Q: What does ML-HSE06 with spin–orbit coupling give for an Al0.4375In0.5625P/Ga0.75Al0.25As heterostructure (substrate: InP(001)) (remark: this method failed a lab check)?
A: The CBM of Al0.25Ga0.75As relative to In0.5625Al0.4375P is -0.25 eV.

Task: estimate the ML-HSE06 with spin–orbit coupling result for a Mg0.8125Hg0.1875Te/In0.0625Al0.1875Ga0.75Sb heterostructure (substrate: CdTe(001)) (remark: this method failed a lab check).
Answer: CBM of In0.0625Al0.1875Ga0.75Sb relative to Hg0.1875Mg0.8125Te -0.60 eV

Q: What does ML-HSE06 with spin–orbit coupling give for a Zn0.75Mg0.25S0.8125Te0.1875/Al0.625In0.375As heterostructure (substrate: InP(001)) (remark: this method failed a lab check)?
A: The CBM of In0.375Al0.625As relative to Zn0.75Mg0.25S0.8125Te0.1875 is 0.06 eV.

Q: What does ML-HSE06 with spin–orbit coupling give for GaP/GaAs0.4375P0.5625 on In0.1875Ga0.8125P(001) (remark: this method failed a lab check)?
A: The CBM of GaAs0.4375P0.5625 relative to GaP is 0.21 eV.

Task: estimate the ML-HSE06 with spin–orbit coupling result for GaP/GaAs on GaAs(001) (remark: this method failed a lab check).
Answer: CBM of GaAs relative to GaP -0.01 eV

Q: What does ML-HSE06 with spin–orbit coupling give for an Al0.6875In0.3125N/Ga0.6875Al0.3125N heterostructure (substrate: AlN(0001)) (remark: this method failed a lab check)?
A: The CBM of Al0.3125Ga0.6875N relative to In0.3125Al0.6875N is 0.71 eV.

Task: estimate the ML-HSE06 with spin–orbit coupling result for a GaN/Zn0.9375Cd0.0625O heterostructure (substrate: GaN(0001)) (remark: this method failed a lab check).
Answer: CBM of Cd0.0625Zn0.9375O relative to GaN -0.55 eV

Task: estimate the ML-HSE06 with spin–orbit coupling result for an In0.625Al0.375As0.75Sb0.25/MgTe0.5625S0.4375 heterostructure (substrate: GaSb(001)) (remark: this method failed a lab check).
Answer: CBM of MgS0.4375Te0.5625 relative to In0.625Al0.375As0.75Sb0.25 1.03 eV

Q: What does ML-HSE06 with spin–orbit coupling give for an In0.4375Al0.5Ga0.0625As/Ga0.875In0.125As heterostructure (substrate: GaAs(001)) (remark: this method failed a lab check)?
A: The CBM of In0.125Ga0.875As relative to In0.4375Al0.5Ga0.0625As is -0.27 eV.

Task: estimate the ML-HSE06 with spin–orbit coupling result for a Ge/In0.3125Al0.1875Ga0.5As0.5Sb0.5 heterostructure (substrate: Ge(110)) (remark: this method failed a lab check).
Answer: CBM of In0.3125Al0.1875Ga0.5As0.5Sb0.5 relative to Ge -0.10 eV

Task: estimate the ML-HSE06 with spin–orbit coupling result for a Ga0.8125In0.1875P/GaAs heterostructure (substrate: GaAs(001)) (remark: this method failed a lab check).
Answer: CBM of GaAs relative to In0.1875Ga0.8125P -0.20 eV

Task: estimate the ML-HSE06 with spin–orbit coupling result for an In0.0625Al0.125Ga0.8125N/AlN heterostructure (substrate: GaN(0001)) (remark: this method failed a lab check).
Answer: CBM of AlN relative to In0.0625Al0.125Ga0.8125N 1.41 eV

Task: estimate the ML-HSE06 with spin–orbit coupling result for a Ga0.125In0.875As/Zn0.5625Mg0.4375S0.4375Te0.5625 heterostructure (substrate: GaSb(001)) (remark: this method failed a lab check).
Answer: CBM of Zn0.5625Mg0.4375S0.4375Te0.5625 relative to In0.875Ga0.125As 1.32 eV

Task: estimate the ML-HSE06 with spin–orbit coupling result for a GaSb0.8125P0.1875/Al0.375Ga0.625As0.75P0.25 heterostructure (substrate: GaAs(001)) (remark: this method failed a lab check).
Answer: CBM of Al0.375Ga0.625As0.75P0.25 relative to GaP0.1875Sb0.8125 0.09 eV

Q: What does ML-HSE06 with spin–orbit coupling give for a Cd0.125Zn0.875S/MgS heterostructure (substrate: GaAs(001)) (remark: this method failed a lab check)?
A: The CBM of MgS relative to Zn0.875Cd0.125S is 0.62 eV.

Q: What does ML-HSE06 with spin–orbit coupling give for a Mg0.875Hg0.125Te/Mg0.125Cd0.875Te heterostructure (substrate: CdTe(001)) (remark: this method failed a lab check)?
A: The CBM of Cd0.875Mg0.125Te relative to Hg0.125Mg0.875Te is -0.50 eV.

Task: estimate the ML-HSE06 with spin–orbit coupling result for a Ga0.1875In0.8125As/AlSb0.9375As0.0625 heterostructure (substrate: InP(001)) (remark: this method failed a lab check).
Answer: CBM of AlAs0.0625Sb0.9375 relative to In0.8125Ga0.1875As 1.01 eV

Task: estimate the ML-HSE06 with spin–orbit coupling result for AlAs0.125P0.375Sb0.5/GaAs0.875Sb0.125 on GaAs(001) (remark: this method failed a lab check).
Answer: CBM of GaAs0.875Sb0.125 relative to AlAs0.125P0.375Sb0.5 0.00 eV

Task: estimate the ML-HSE06 with spin–orbit coupling result for Al0.4375Ga0.5625Sb/Al0.0625Ga0.9375Sb on AlSb(001) (remark: this method failed a lab check).
Answer: CBM of Al0.0625Ga0.9375Sb relative to Al0.4375Ga0.5625Sb -0.36 eV

Task: estimate the ML-HSE06 with spin–orbit coupling result for a Ga0.75Al0.25N/ZnO heterostructure (substrate: Al0.75Ga0.25N(10−10)) (remark: this method failed a lab check).
Answer: CBM of ZnO relative to Al0.25Ga0.75N -0.70 eV

Q: What does ML-HSE06 with spin–orbit coupling give for AlAs0.625Sb0.375/In0.375Al0.625As on GaAs(001) (remark: this method failed a lab check)?
A: The CBM of In0.375Al0.625As relative to AlAs0.625Sb0.375 is 0.16 eV.

Task: estimate the ML-HSE06 with spin–orbit coupling result for In0.5Ga0.5P/GaAs0.375P0.625 on GaP0.9375Sb0.0625(001) (remark: this method failed a lab check).
Answer: CBM of GaAs0.375P0.625 relative to In0.5Ga0.5P 0.15 eV

Q: What does ML-HSE06 with spin–orbit coupling give for an InP/In0.1875Al0.5625Ga0.25As0.4375Sb0.5625 heterostructure (substrate: InAs0.5P0.5(110)) (remark: this method failed a lab check)?
A: The CBM of In0.1875Al0.5625Ga0.25As0.4375Sb0.5625 relative to InP is 0.73 eV.

Q: What does ML-HSE06 with spin–orbit coupling give for a Ge0.21875Si0.78125/Ge0.03125Si0.96875 heterostructure (substrate: Si0.75Ge0.25(001)) (remark: this method failed a lab check)?
A: The CBM of Si0.96875Ge0.03125 relative to Si0.78125Ge0.21875 is -0.15 eV.

Task: estimate the ML-HSE06 with spin–orbit coupling result for a Ga0.0625In0.9375As/In0.75Ga0.25As0.3125P0.6875 heterostructure (substrate: InAs(001)) (remark: this method failed a lab check).
Answer: CBM of In0.75Ga0.25As0.3125P0.6875 relative to In0.9375Ga0.0625As 0.34 eV

Q: What does ML-HSE06 with spin–orbit coupling give for a Ga0.25In0.75As/AlAs heterostructure (substrate: InAs0.3125Sb0.6875(001)) (remark: this method failed a lab check)?
A: The CBM of AlAs relative to In0.75Ga0.25As is 0.77 eV.

Q: What does ML-HSE06 with spin–orbit coupling give for In0.9375Ga0.0625Sb/Hg0.6875Zn0.3125Se0.1875Te0.8125 on CdS0.1875Te0.8125(110) (remark: this method failed a lab check)?
A: The CBM of Hg0.6875Zn0.3125Se0.1875Te0.8125 relative to In0.9375Ga0.0625Sb is -0.47 eV.

Task: estimate the ML-HSE06 with spin–orbit coupling result for Hg0.125Mg0.875Se0.0625Te0.9375/CdTe on CdTe(001) (remark: this method failed a lab check).
Answer: CBM of CdTe relative to Hg0.125Mg0.875Se0.0625Te0.9375 -0.54 eV

Task: estimate the ML-HSE06 with spin–orbit coupling result for In0.5625Al0.4375As/GaSb on GaSb(001) (remark: this method failed a lab check).
Answer: CBM of GaSb relative to In0.5625Al0.4375As 0.38 eV

Q: What does ML-HSE06 with spin–orbit coupling give for a GaP0.0625As0.9375/Ge heterostructure (substrate: GaAs(001)) (remark: this method failed a lab check)?
A: The CBM of Ge relative to GaAs0.9375P0.0625 is -0.03 eV.

Task: estimate the ML-HSE06 with spin–orbit coupling result for In0.8125Ga0.1875As/In0.5Ga0.5As0.1875P0.8125 on In0.75Al0.25As(001) (remark: this method failed a lab check).
Answer: CBM of In0.5Ga0.5As0.1875P0.8125 relative to In0.8125Ga0.1875As 0.50 eV

Q: What does ML-HSE06 with spin–orbit coupling give for a Ga0.4375In0.5625As/In0.125Ga0.875As0.5625Sb0.4375 heterostructure (substrate: InAs(001)) (remark: this method failed a lab check)?
A: The CBM of In0.125Ga0.875As0.5625Sb0.4375 relative to In0.5625Ga0.4375As is 0.30 eV.